{"compound": "Mg6In8Al", "space_group": "R-3", "method": "ML-r²SCAN", "formation energy per atom [eV/atom]": -0.04}